Values estimated by a neural network for real and hypothetical materials (not first-principles results).

When a-Zr-Hf-O-N (cation ratio Zr:Hf = 80:20, N/(N+O) = 0.46) is calculated with ML-r2SCAN (remark: a learned potential made the glass), the DC dielectric constant is 28.7.
When a-Si₀.₅₉Ta₀.₄₁Ox is calculated with ML-r2SCAN (remark: a learned potential made the glass), the DC dielectric constant is 7.7.
When a-Si–Se–S (16 at.% Si, 57 at.% Se and 27 at.% S) is calculated with ML-r2SCAN (remark: a learned potential made the glass), the DC dielectric constant is 5.95.
We ran ML-r2SCAN on amorphous B37Al37Si26 oxide (remark: a learned potential made the glass) and found that its DC dielectric constant is 4.89.
We ran ML-r2SCAN on a-YSrLuOx (Y:Sr:Lu = 87:11:2) (remark: a learned potential made the glass) and found that its DC dielectric constant is 17.3.
When a-Ba₀.₅₅W₀.₁₉Si₀.₁₅Ga₀.₁₁Ox is calculated with ML-r2SCAN (remark: a learned potential made the glass), the DC dielectric constant is 12.1.
When amorphous Ga64Ta36 oxide is calculated with ML-r2SCAN (remark: a learned potential made the glass), the DC dielectric constant is 12.9.
We ran ML-r2SCAN on a-In–Ge–S (6 at.% In, 13 at.% Ge and 81 at.% S) (remark: a learned potential made the glass) and found that its DC dielectric constant is 6.60.
We ran ML-r2SCAN on amorphous Hf57Ta43 oxide (remark: a learned potential made the glass) and found that its DC dielectric constant is 18.8.
When amorphous Al52In32P16 oxide is calculated with ML-r2SCAN (remark: a learned potential made the glass), the DC dielectric constant is 9.6.
We ran ML-r2SCAN on amorphous Ga58Al42 oxynitride with 19% N (remark: a learned potential made the glass) and found that its DC dielectric constant is 10.6.
We ran ML-r2SCAN on a-Ta₀.₆₈Si₀.₂Bi₀.₁₂Ox (remark: a learned potential made the glass) and found that its DC dielectric constant is 15.3.
When amorphous Al57Si34Mg9 oxide is calculated with ML-r2SCAN (remark: a learned potential made the glass), the DC dielectric constant is 6.85.
When amorphous Zr63Hf37 oxynitride with 42% N is calculated with ML-r2SCAN (remark: a learned potential made the glass), the DC dielectric constant is 27.4.
We ran ML-r2SCAN on amorphous Nb69Bi31 oxide (remark: a learned potential made the glass) and found that its DC dielectric constant is 27.2.
When a-Ta₀.₅₆Ba₀.₂₃La₀.₁₂Si₀.₀₉Ox is calculated with ML-r2SCAN (remark: a learned potential made the glass), the DC dielectric constant is 15.7.
We ran ML-r2SCAN on a-InWZnOx (In:W:Zn = 78:15:7) (remark: a learned potential made the glass) and found that its DC dielectric constant is 17.3.
When amorphous Al65Sc24Sr11 oxide is calculated with ML-r2SCAN (remark: a learned potential made the glass), the DC dielectric constant is 11.2.
We ran ML-r2SCAN on amorphous indium zinc gallium oxide (In₀.₅₃Zn₀.₃₁Ga₀.₁₆O₁.₃₄₅) (remark: a learned potential made the glass) and found that its DC dielectric constant is 14.6.
When amorphous Ge42As27Ga19Se12 is calculated with ML-r2SCAN (remark: a learned potential made the glass), the DC dielectric constant is 19.8.
When a-Mg-Ba-O-N (cation ratio Mg:Ba = 79:21, N/(N+O) = 0.29) is calculated with ML-r2SCAN (remark: a learned potential made the glass), the DC dielectric constant is 13.7.
When a-NaSiOx (Na:Si = 82:18) is calculated with ML-r2SCAN (remark: a learned potential made the glass), the DC dielectric constant is 7.6.
When amorphous Si86Ca14 oxide is calculated with ML-r2SCAN (remark: a learned potential made the glass), the DC dielectric constant is 5.06.
We ran ML-r2SCAN on amorphous S24Si8Ge10Se58 (remark: a learned potential made the glass) and found that its DC dielectric constant is 6.35.
When amorphous Ga71Si29 oxynitride with 11% N is calculated with ML-r2SCAN (remark: a learned potential made the glass), the DC dielectric constant is 9.2.
We ran ML-r2SCAN on a-Ge–Te–Se (18 at.% Ge, 13 at.% Te and 69 at.% Se) (remark: a learned potential made the glass) and found that its DC dielectric constant is 10.3.
We ran ML-r2SCAN on amorphous La52B32Si16 oxide (remark: a learned potential made the glass) and found that its DC dielectric constant is 15.2.
We ran ML-r2SCAN on amorphous Zn62W30Al8 oxide (remark: a learned potential made the glass) and found that its DC dielectric constant is 11.9.
When a-AlSiTaOx (Al:Si:Ta = 87:7:6) is calculated with ML-r2SCAN (remark: a learned potential made the glass), the DC dielectric constant is 8.8.
When a-Bi–Ge–As–Sb (49 at.% Bi, 24 at.% Ge, 5 at.% As and 22 at.% Sb) is calculated with ML-r2SCAN (remark: a learned potential made the glass), the DC dielectric constant is 35.6.
When a-Si–Te–Se (51 at.% Si, 33 at.% Te and 16 at.% Se) is calculated with ML-r2SCAN (remark: a learned potential made the glass), the DC dielectric constant is 10.3.
We ran ML-r2SCAN on amorphous Si57Fe43 oxynitride with 39% N (remark: a learned potential made the glass) and found that its DC dielectric constant is 9.1.